Estimates for ideal, clean interfaces

surrogate r2SCAN+rVV10 predicts that Sn(100) on YVO4(100) (zircon structure) (remark: this method failed a lab check: a work of adhesion's change between two substrates) has a work of separation of 0.43 J/m².

surrogate r2SCAN+rVV10 gives a NaYS2(0001) [R-3m]/KAuO2(001) [Pmmm] junction a work of separation of 0.89 J/m².